Estimated by a model fitted to DFT

Compound & Theory & Remark & Work of separation [J/m2] \\
\hline
bcc vanadium(111) with a B2 TbMg(100) overlayer & estimated r2SCAN+rVV10 & - & 3.2 \\
P-6m2 LiPd(0001) on P42/mnm TiO2(100) & estimated r2SCAN+rVV10 & this method failed a lab check: work of separation & 2.16 \\
rhombohedral zinc metatitanate (10$\bar{1}$4) with a cubic ruthenium aluminide (110) overlayer & estimated r2SCAN+rVV10 & this method failed a lab check: work of separation & 1.75 \\
tetragonal hafnium oxide (001) with an orthorhombic hafnium monosilicide (210) overlayer & estimated r2SCAN+rVV10 & this method failed a lab check: work of separation & 1.77 \\